AgTaO₃/SrGeO₃, pseudomorphic on AgTaO₃(001) | an ML model of a dielectric-dependent hybrid with spin–orbit coupling (remark: this method failed a lab check) | CBM of SrGeO₃ relative to AgTaO₃ -1.58 eV
As2 Mn5 in #15, (311) facet | ML-r²SCAN | work function 4.12 eV
ErAuSn(110)/Te(101̄0) heterointerface | ML-r²SCAN+rVV10 with HSE06 band edges (remark: 4f levels left out) | VBM of ErAuSn relative to Te 0.19 eV
Au1 C2 Ir1 Sr4 in #160 | ML-r²SCAN | ρ(300 K) 24.9 micro-ohm cm
Ag1 Ba2 Co1 N1 in #123, (112) facet | ML-r²SCAN | specific surface energy 0.66 J m-2
amorphous Ni₇₂Zr₁₇Fe₁₁ | ML-r²SCAN (remark: a learned potential made the glass) | mass density 8.43 g/cm3
MnMo on amorphous ZrO2 | ML-r²SCAN (remark: a learned potential made the glass) | work per unit area to separate the interface without relaxation 3.00 J m-2
amorphous Fe71B20P9 | ML-r²SCAN (remark: a learned potential made the glass; the modulus is about 15% above a fully relaxed glass's) | Young's modulus 176 GPa